# Learned estimates of DFT results for real and hypothetical materials

1. C10H14Cu2Cl2N4Se2 (space group P2_1/c), Cl vacancy (V_Cl): ML-HSE06 hybrid DFT (remark: further charges may be stable) trap level Et − Ev (0/−) 2.76 eV
2. Ni4RhPt4 (space group I4/mmm): ML-r2SCAN meta-GGA plasma energy 5.71 eV